interface between Ce (111) and baddeleyite-structured HfO2 (001) | ML-r²SCAN+rVV10 (remark: this method failed a lab check) | ideal work of separation: 2.08 J/m^2
K3Zn7InSn6Se10 (11-26) (R3c) | ML-r2SCAN meta-GGA | surface energy γ: 0.35 J/m^2
ZrYCoNb (Amm2) | ML-r2SCAN meta-GGA | Drude plasma energy ħΩ_p: 2.47 eV
RbPaMoO6 (P-31c) | ML-r2SCAN meta-GGA | me*: 3.0 m_e